Calculated results with some random noise added

* m-hafnium oxide, interstitial Cu: approximate HSE06 (1+/1−) transition level above the valence band 4.6 eV
* 4H-SiC (space group P63mc), N on C's site next to P on C's site: approximate HSE06 binding energy of the complex (> 0 is attractive) for N_{C} (q = +1) + P_{C} (q = +1) + 2 e⁻ ⇌ (N_{C}–P_{C}) (q = 0) 0.93 eV